Neural-network predictions for known or invented materials (not calculations)

ZrCu$_2$NaCsSe$_4$ in P2 was studied in ML-r2SCAN+rVV10 shifted to the HSE06 gap, where its long-wavelength birefringence equals 0.113.